Estimates, from a fitted model

For each compound: ML-estimated hardness [GPa]; ML-estimated atomic volume [Å³]
CeHf3Mg3 intermetallic, 2.17, 24.2
molybdenum titanium boride MoTiB [Im-3m, #229], 18.3, 12.20
Fe2CS, 7.5, 11.07
lanthanum dysprosium niobium oxide La2DyNbO7, 6.9, 14.33
niobium tin nitride Nb2SnN, 3.77, 15.16
La0.97Dy0.03Rh3 [R-3m], 4.09, 17.99
cobalt chromium iron germanide Co1.33Cr0.67FeGe [Fm-3m, #225], 6.5, 11.79
calcium terbium indium oxide Ca2Tb3In9O20, 8.9, 13.13